Task: estimate the ML-r2SCAN result for tetragonal B₂OSi in P4₂/mmc, tetragonal.
Answer: predicted E_gap 0.00 eV